Surrogate-model predictions

compound; theory; work of separation [J/m²]
Fm-3m Cu(111) on Pm-3m VIr3(110); ML-predicted r2SCAN+rVV10; 3.99
rhombohedral Ga2O3 (10-11)/trigonal BaMg2As2 (0001) stack; ML-predicted r2SCAN+rVV10; 1.68
Pnma Cr3C2(100) on Fm-3m Ca(110); ML-predicted r2SCAN+rVV10; 2.18
tetragonal ZnSb2O6 (100)/tetragonal LaSF (001) stack; ML-predicted r2SCAN+rVV10; 0.88